Properties predicted by machine learning for real and hypothetical materials (not first-principles results):

NaS3(051) (space group Imm2), from the bulk band edges by ML-DFT-r2SCAN → ionization energy 5.08 eV
Al2Ga2SiSb2Te (space group C2), antimony–silicon anti-site defect pair, charge: 0 by ML-r²SCAN+rVV10 → energy to exchange two nearby atoms 0.34 eV
interface of β-(In0.25Ga0.75)2O3 with β-Al0.25In0.25Ga1.5O3 on β-Al0.5Ga1.5O3(001) by an ML model of a dielectric-dependent hybrid + spin-orbit coupling (remark: this method failed a lab check) → hole barrier from the first layer into the second 0.13 eV
RaAs2O6 (space group C2/c) by ML-DFT-r2SCAN → mean lattice thermal conductivity with one isotope of each element at 300 K by the Boltzmann equation in r2SCAN 3.14 W/(m K)